| crystal | symmetry | functional | photon energy at which the direct absorption coefficient reaches 1 μm⁻¹ [eV] |
|---|---|---|---|
| Rb2ZnThS4 | P2/m | ML-r2SCAN+rVV10 shifted to the HSE06 gap | 3.4 |
| Cs2AgNbSe4 | Fddd | ML-r2SCAN+rVV10 shifted to the HSE06 gap | 2.9 |
| GaAsHBr | Pmn21 | ML-r2SCAN shifted to the HSE06 gap with spin–orbit coupling | 2.2 |
| monoclinic RaSr4Se5 | C2/m, #12 | ML-r2SCAN+rVV10 shifted to the HSE06 gap | 3.4 |
| monoclinic RbLiZn2Cl6 | C2/c, #15 | ML-r2SCAN+rVV10 shifted to the HSE06 gap | 5.8 |
| monoclinic FrCl4 | P2_1/c, #14 | ML-r2SCAN+rVV10 shifted to the HSE06 gap | 3.7 |
| monoclinic CaNiF5 | P2_1/c, #14 | ML-r2SCAN shifted to the HSE06 gap | 3.8 |
| Ba3CuPtO6 | C2/c | ML-r2SCAN shifted to the HSE06 gap | 3.3 |
| orthorhombic BaMgSe2 | Pnma, #62 | ML-r2SCAN+rVV10 shifted to the HSE06 gap | 3.3 |
| FrCs2F3 | Immm | ML-r2SCAN shifted to the HSE06 gap | 7.0 |
| monoclinic In2TeF6 | C2/m, #12 | ML-r2SCAN+U+rVV10 shifted to the HSE06 gap | 2.9 |
| monoclinic (CH4)2MnO(P2O7) | P2/c, #13 | ML-r2SCAN+U+rVV10 shifted to the HSE06 gap | 6.5 |